According to ML-r2SCAN with HSE06's shift, amorphous Ge18As25Se26S31 (remark: a learned potential made the glass; this method failed a lab check) has a predicted Tauc gap of 1.82 eV.
At the ML-HSEsol level, monoclinic Ga3 N4 Sc1 (P21/m) shows a predicted band gap of 3.20 eV.
According to an ML model of a dielectric-dependent hybrid + spin-orbit coupling, LaScO3/K0.5Na0.5Ta0.25Nb0.75O3 on PrScO3(001) (remark: this method failed a lab check) has an electron barrier from the first layer into the second of -3.01 eV.
According to ML-r2SCAN+rVV10, Fd-3m Mg2GeO4(111) on R-3m Sr2NI(0001) (remark: this method failed a lab check) has a work of separation of 0.63 J/m².